1. Ba4Ti3O10 (barium titanium oxide) in Cmce, #64, (001) slab, from the bulk band edges: ML-r²SCAN+U ionization energy 5.77 eV
2. K2LiAlSn4Se8S2 in P-1, (001) surface, from the bulk band edges: ML-HSE06 ionization energy 5.37 eV
3. Fr2LiH3 (francium lithium hydride) in Cmcm, #63, (100) slab, from the bulk band edges: ML-r2SCAN ionization energy 3.28 eV
4. Hg3CdS4 (mercury cadmium sulfide) in I-42m, #121, (101) slab, from the bulk band edges: ML-HSE06 ionization energy 6.27 eV
5. GdYO3 (gadolinium yttrium oxide) in Pnma, #62, (001) slab, from the bulk band edges: ML-r2SCAN ionization energy 5.47 eV
6. (210) AcOCl surface in Cmce, #64, from the bulk band edges: ML-HSE06 ionization energy 6.63 eV
7. La2FeAlO6 (lanthanum iron aluminum oxide) in P2_1/c, #14, (10-1) slab, from the bulk band edges: ML-HSE06 ionization energy 6.64 eV
8. (10-1) As2P4Pb6O21 surface in P-1, #2, from the bulk band edges: ML-HSE06 ionization energy 6.93 eV
9. (0001) CeVSbO6 surface in P-31c, #163, from the bulk band edges: ML-HSE06 ionization energy 5.64 eV
10. Ca2NiMoO6 (calcium nickel molybdenum oxide) in Fm-3m, #225, (100) slab, from the bulk band edges: ML-r²SCAN+U ionization energy 5.24 eV
11. GaAl3O6 (gallium aluminum oxide) in P2_1, #4, (100) slab, from the bulk band edges: ML-HSE06 ionization energy 8.42 eV
12. BaIn2O4 (barium indium oxide) in Cccm, #66, (011) slab, from the bulk band edges: ML-HSE06 ionization energy 6.52 eV
13. LaGaTeO6 in Pna21, (001) surface, from the bulk band edges: ML-r2SCAN ionization energy 6.78 eV
14. LiSn(PO4)(OH) in P-1, #2, (010) slab, from the bulk band edges: ML-HSE06 ionization energy 6.99 eV
15. (010) H12C9N4O5 surface in P-1, #2, from the bulk band edges: ML-HSE06 ionization energy 6.34 eV
16. LiB2N2H11 in R-3, (13-41) surface, from the bulk band edges: ML-HSE06 ionization energy 7.72 eV
17. Y2O3 in C2/c, (100) surface, from the bulk band edges: ML-r²SCAN+U ionization energy 5.68 eV
18. TlPHS3 in C2/m, (20-1) surface, from the bulk band edges: ML-r2SCAN ionization energy 5.70 eV
19. (011) C4H8Cs2N4NiO10 surface in P2_1/c, #14, from the bulk band edges: ML-HSE06 ionization energy 5.59 eV
20. GdZnAsO in P4/nmm, (101) surface, from the bulk band edges: ML-r2SCAN ionization energy 3.81 eV
21. RbTlO2 (rubidium thallium oxide) in R-3m, #166, (10-11) slab, from the bulk band edges: ML-HSE06 ionization energy 4.37 eV
22. (010) SrS2O7 surface in P-1, #2, from the bulk band edges: ML-HSE06 ionization energy 9.65 eV
23. ZnYON in Pca21, (010) surface, from the bulk band edges: ML-r2SCAN ionization energy 5.07 eV
24. (012) CsAuI2Br2 surface in P2_1/c, #14, from the bulk band edges: ML-HSE06 ionization energy 6.70 eV